Surrogate-model predictions

## 3C-SiC, Ti_C-Ge_Si associate
ML-predicted HSE06 results
remark: shallow levels aren't counted
transition level above valence band (+2/+1): 0.52 eV

## monoclinic HfO2 [P21/c], Ta on Hf's site next to interstitial Cr
surrogate HSE06 results
binding energy (positive if they attract) (Ta_Hf(0) + Cr_i(-1) → Ta_Hf–Cr_i(-1)): 0.61 eV